Q: What does ML-r2SCAN+rVV10 give for amorphous silicon niobium hafnium oxide (Si$_{0.48}$Nb$_{0.33}$Hf$_{0.19}$O$_{2.165}$) (remark: a learned potential made the glass)?
A: The mass density (ρ) is 4.00 g/cm3.